Surrogate-model predictions (not first-principles results).

monoclinic Na2In2GeTe6 (space group Cc) was studied in ML-r2SCAN+rVV10, where its elastic constant (C44) equals 6.4 GPa.

Within ML-DFT (r2SCAN), cubic BaRuZn3 (space group Pm-3m) is found to have a colour CIELAB (L*) of 63.5.

NiSiB6 (space group Cmce) was studied in ML-DFT (r2SCAN), where its highest polar longitudinal frequency equals 1072 cm-1.

tetragonal TaNbMoRh (space group P4mm) was studied in ML-DFT (r2SCAN), where its width of hyperbolic range equals 0.000 eV.

Within ML-r2SCAN+U+rVV10, orthorhombic Fr4Cs2Mn3Cl12 (space group Imm2) is found to have a Curie Weiss temperature of -108 K.

Within ML-DFT (r2SCAN), rhombohedral Ga15SeO20 (space group R32) is found to have an elastic constant (C13) of 102 GPa.

Within ML-DFT (r2SCAN), cubic YSi3 (space group Pm-3m) is found to have an elastic constant (C12) of 67 GPa.

Within ML-r2SCAN+rVV10, La6SbP2Se3 (space group C2/m) is found to have a reflectance (550 nm) of 26.2 %.

triclinic TiZn6SnN4F6 (space group P1) was studied in ML-r2SCAN shifted to the HSE06 gap, where its efficiency of an ideal solar cell 0.5 μm thick by direct absorption equals 3.2 %.

Within ML-r2SCAN+rVV10, BaHI(001) on top of SnSb2Te4(0001) is found to have a shortest distance across of 3.79 Å.

orthorhombic AgVGeS4 (space group Imma) was studied in ML-DFT (r2SCAN), where its highest plasma frequency equals 0.80 eV.

Within ML-DFT (r2SCAN), hexagonal LaCeH2Se2 (space group P-6m2) is found to have a hole density of states mass of 11.1 m_e.

Within ML-DFT (r2SCAN), tetragonal Ni12Nb3Sn (space group P4/mmm) is found to have a spin polarisation of current of 24 %.

Within ML-r2SCAN, against HSE06's band edges, a Ga interstitial defect (Ga_i) in monoclinic YTaO4 (space group C2/c) is found to have a defect's deepest level, from the nearer band edge of 1.80 eV.

Within ML-r2SCAN+rVV10, hexagonal K2AgPdCu2 (space group P-6m2) is found to have a states at Fermi level with spin-orbit coupling of 0.298 per eV per atom.

monoclinic Mg2Pt2Ga (space group C2/c) was studied in ML-DFT (r2SCAN), where its states at the Fermi level equals 0.228 per eV per atom.

Within ML-r2SCAN+rVV10 shifted to the HSE06 gap, monoclinic C12H16CaN12O16Na2 (space group C2/m) is found to have a birefringence at long wavelengths of 0.31.

Within ML-r2SCAN and r2SCAN+rVV10, orthorhombic Al2Se2Te (space group Imm2) is found to have a highest polar longitudinal frequency of 424 cm-1.

Within ML-DFT (r2SCAN), Sc8Fe2Ni2Ir7 (space group P42/nmc) is found to have an interband ε2 (3 eV) of 12.8.

orthorhombic KCaSb (space group Pnma) was studied in ML-DFT (r2SCAN), where its vibrational free energy (100 K) equals 13.9 meV/atom.

BiN3S4Cl4 (space group P-1) was studied in ML-r2SCAN+SOC, where its r2SCAN gap with the coupling equals 2.26 eV.

DySbS3 (space group R3m) was studied in ML-r2SCAN+rVV10, where its Young's modulus equals 54 GPa.

orthorhombic Zn2OTe (space group Pnma) was studied in ML-r2SCAN+SOC, where its conduction spin splitting equals 0.0 meV.

Within ML-r2SCAN+U, tetragonal Ba2Ca3ZrFe3PbO12 (space group I4/mmm) is found to have an elastic constant (C66) of 85.8 GPa.